Estimated by a model fitted to DFT

According to ML-predicted r2SCAN+rVV10, the cubic TiRu(100)/cubic Rh(111) interface has a W_sep of 5.66 J/m2.
At the ML-predicted r2SCAN+rVV10 level, the monoclinic Ni3Sn4(100)/monoclinic Ti8Se3(001) interface shows a W_sep of 2.8 J/m2.
At the ML-predicted r2SCAN+rVV10 level, P63/mcm Zr5Al3C(10-10) on I4/mcm TlInTe2(110) (remark: this method failed a lab check: work of separation) shows a W_sep of 1.86 J/m2.
According to ML-predicted r2SCAN+rVV10, Cmcm YSi(111) on R-3m CdCl2(0001) (remark: this method failed a lab check: work of separation) has a W_sep of 0.41 J/m2.
At the ML-predicted r2SCAN+rVV10 level, the cubic MgAl2O4(110)/cubic Li2S(110) interface shows a W_sep of 1.28 J/m2.
According to ML-predicted r2SCAN+rVV10, the hexagonal Tb(10-10)/cubic MgO(100) interface (remark: this method failed a lab check: work of separation) has a W_sep of 0.91 J/m2.
According to ML-predicted r2SCAN+rVV10, the tetragonal Ti5Te4(100)/monoclinic AlGa3N4(010) [wurtzite (11-20)] interface (remark: this method failed a lab check: work of separation) has a W_sep of 0.47 J/m2.
According to ML-predicted r2SCAN+rVV10, P4/nmm NdOCl(001) on I-42d ZnSiAs2(110) has a W_sep of 0.34 J/m2.
According to ML-predicted r2SCAN+rVV10, the tetragonal Hf2Si(101)/hexagonal Mo2GaC(0001) interface has a W_sep of 4.61 J/m2.
At the ML-predicted r2SCAN+rVV10 level, the orthorhombic CuSbS2(001)/tetragonal Ba2ZnN2(001) interface shows a W_sep of 0.9 J/m2.
At the ML-predicted r2SCAN+rVV10 level, the orthorhombic CaZrO3(010)/cubic GaAs(110) interface shows a W_sep of 0.93 J/m2.
At the ML-predicted r2SCAN+rVV10 level, the cubic ZrRu(110)/tetragonal V3B2(100) interface shows a W_sep of 4.71 J/m2.
According to ML-predicted r2SCAN+rVV10, the hexagonal Zr3Al3C5(0001)/orthorhombic Cu3Al(100) interface has a W_sep of 2.53 J/m2.
According to ML-predicted r2SCAN+rVV10, the orthorhombic TaNi3(001)/hexagonal ThNi2(10-11) interface has a W_sep of 3.68 J/m2.
According to ML-predicted r2SCAN+rVV10, the tetragonal MgGeAs2(001)/monoclinic Li3TaO4(001) interface has a W_sep of 0.67 J/m2.
At the ML-predicted r2SCAN+rVV10 level, Ce(001) deposited on C49-structured TiSi2(010) (remark: this method has passed no lab check, and failed one on pairs that react) shows a W_sep of 2.74 J/m2.
At the ML-predicted r2SCAN+rVV10 level, RuAl(110) deposited on IrO2(101) (remark: this method has passed no lab check, and failed one on pairs that react) shows a W_sep of 3.66 J/m2.
According to ML-predicted r2SCAN+rVV10, the tetragonal CoPt(100)/hexagonal ScB2(11-20) interface has a W_sep of 4.61 J/m2.
According to ML-predicted r2SCAN+rVV10, the cubic Ag(110)/cubic Mo3Ga(100) interface has a W_sep of 2.87 J/m2.
At the ML-predicted r2SCAN+rVV10 level, the hexagonal Hf5Si3(10-10)/orthorhombic CrB(111) interface shows a W_sep of 4.29 J/m2.
At the ML-predicted r2SCAN+rVV10 level, Pm-3m SrHg(110) on P-3m1 Ba5Nb4O15(0001) (remark: this method failed a lab check: work of separation) shows a W_sep of 0.88 J/m2.
According to ML-predicted r2SCAN+rVV10, the orthorhombic PtGe2(101)/tetragonal BaHCl(001) interface (remark: this method failed a lab check: work of separation) has a W_sep of 0.58 J/m2.
At the ML-predicted r2SCAN+rVV10 level, Al(111) deposited on tungsten carbide-structured TaN(10−10) (remark: this method has passed no lab check, and failed one on pairs that react) shows a W_sep of 1.79 J/m2.
At the ML-predicted r2SCAN+rVV10 level, Fm-3m ZrC(100) on Fm-3m PbSe(100) (remark: this method failed a lab check: work of separation) shows a W_sep of 0.74 J/m2.
According to ML-predicted r2SCAN+rVV10, the orthorhombic Bi2Al4O9(100)/cubic La2O3(110) interface has a W_sep of 1.23 J/m2.
According to ML-predicted r2SCAN+rVV10, the triclinic Mg2V2O7(001)/cubic AlP(111)A interface has a W_sep of 1.32 J/m2.
According to ML-predicted r2SCAN+rVV10, the cubic HfMo2(110)/tetragonal RuO2(101) interface has a W_sep of 4.95 J/m2.
According to ML-predicted r2SCAN+rVV10, R-3m Ba3P2O8(0001) on Pnma NdBO3(100) has a W_sep of 0.67 J/m2.
According to ML-predicted r2SCAN+rVV10, the cubic Mo3Ga(111)/cubic LaMg2(111) interface has a W_sep of 3.01 J/m2.
According to ML-predicted r2SCAN+rVV10, the cubic Cu15Si4(100)/hexagonal Hf(10-10) interface has a W_sep of 3.93 J/m2.
At the ML-predicted r2SCAN+rVV10 level, P-3m1 TiTe2(0001) on Immm Ti3B4(001) shows a W_sep of 1.69 J/m2.
According to ML-predicted r2SCAN+rVV10, the cubic MgPd(100)/orthorhombic Te2SO7(010) interface (remark: this method failed a lab check: work of separation) has a W_sep of 0.87 J/m2.